Estimates for ideal, clean interfaces

With estimated r²SCAN+rVV10, we obtain for a HfTe2 (0001)/Zr (0001) junction a work per unit area to separate the interface into two free surfaces of 1.67 J/m2.
Calculations on a Cu (111)/HfB12 (111) junction with estimated r²SCAN+rVV10 yield a work per unit area to separate the interface into two free surfaces of 4.16 J/m2.
With estimated r²SCAN+rVV10, we obtain for a K2PtS2 (001)/K2PdCl4 (001) junction a work per unit area to separate the interface into two free surfaces of 0.8 J/m2.
With estimated r²SCAN+rVV10, we obtain for a LaMg3 (110)/Nb3B2 (110) junction a work per unit area to separate the interface into two free surfaces of 3.32 J/m2.